# Surrogate-model predictions for materials that may not exist (not simulated directly)

Within ML-r2SCAN+rVV10 with HSE06 band edges, orthorhombic Bi2TeO5 (100) contacted by bcc Mo (110) (remark: this method failed a lab check) is found to have a Schottky barrier height for electrons of 1.15 eV.

Within ML-r2SCAN, the Be/CdS (000-1) interface is found to have an interfacial energy σ of 0.82 J/m².

Within ML-r2SCAN+rVV10, F-43m AlSb(111)B on P63/mmc Sr(0001) (remark: this method failed a lab check) is found to have a work of separation per unit area of 1.87 J/m².

Zn in dilute solid solution in fcc nickel was studied in ML-r2SCAN, where its enthalpy of solution from the pure element equals -0.38 eV.